The following values are all machine-learning estimates of the named functional's results, rather than calculations or measurements. Some random noise has been added.

System: Sb at a site normally held by Si at the interface of ErBi on Si(111) (remark: an idealized interface); functional: surrogate r²SCAN; minimum segregation energy (interface minus semiconductor interior, at the most favourable site): -1.0 eV.
Using surrogate r²SCAN, we find that the segregation energy (minimum dopant energy over interface sites minus its energy within the semiconductor) for Ga occupying one Ge site at an interface site in the Hf/Ge(001) stack (remark: an idealized interface) is -1.0 eV.
Entry for As substituting for Si at the interface of a-TaYO4 on Si(001) (remark: an idealized interface; a learned potential made the glass): surrogate r²SCAN interface segregation energy (lowest-energy interface site minus semiconductor bulk site) = -0.3 eV.
Surrogate r²SCAN | an extra Nb atom between lattice sites where a-Tb2O3 meets Si(001) (remark: an idealized interface; a learned potential made the glass) | interfacial segregation energy | -5.6 eV
Next is one Ti atom in an interstitial position at the interface between Y5Ge3 and Ge(111) (remark: an idealized interface), where surrogate r²SCAN puts the solute segregation energy (energy with the dopant at its preferred interface site less that with it in the semiconductor) at -2.6 eV.
The dopant segregation energy that surrogate r²SCAN assigns to Cl at an interstitial site located at the SiGe(001)/YRh2 boundary (remark: an idealized interface) is -3.17 eV.
With exchange and correlation described by surrogate r²SCAN, the interface segregation energy (lowest-energy interface site minus semiconductor bulk site) for a single Ta interstitial located at the Si(110)/La (fcc) boundary (remark: an idealized interface) is about -2.1 eV.
Surrogate r²SCAN puts the interfacial dopant segregation energy for an interface between HfSi and SiGe(001) containing a substitutional S atom (remark: an idealized interface) at -3.00 eV.
Here the minimum segregation energy (interface minus semiconductor interior, at the most favourable site) for an extra Pt atom between lattice sites at the YPt3 (relaxed from COD 1537937)/Ge(110) interface (remark: an idealized interface) is given by surrogate r²SCAN as about -1.9 eV.
The surrogate r²SCAN result for the segregation energy (energy change on moving the dopant from inside the semiconductor to its most stable interface site) of Sn on the Si sublattice at the SiGe(001) face beneath a layer of Hf5Sn3 (remark: an idealized interface) is about -0.38 eV.
System: an interstitial Co atom in the interfacial region of ReSi/Si(111) (remark: an idealized interface); functional: surrogate r²SCAN; segregation energy (negative when the best interface site is more stable than a site inside the semiconductor): about -1.8 eV.
Q: What is the surrogate r²SCAN energy of segregation (dopant at the optimal interface site minus dopant in the semiconductor) for substitutional Sb on the Si site sitting between the YCu5 film and the Si(001) surface (remark: an idealized interface)? A: about -0.5 eV.
Note that the surrogate r²SCAN segregation energy (best interface site versus semiconductor bulk, negative values favour pile-up) for the NbCr2/Si(001) heterointerface hosting one As atom in place of a host Si atom (remark: an idealized interface) is about -0.89 eV.
Entry for an extra Nb atom between lattice sites where NiGa meets SiGe(110) (remark: an idealized interface): surrogate r²SCAN dopant segregation energy (positive if the dopant prefers the semiconductor interior to every interface site) = about -1.91 eV.
With the surrogate r²SCAN functional, the energy of segregation (dopant at the optimal interface site minus dopant in the semiconductor) for one Sn atom in place of a host Si atom at the interface of VPt3 (relaxed from COD 2311011) on SiGe(001) (remark: an idealized interface) works out to about -0.60 eV.
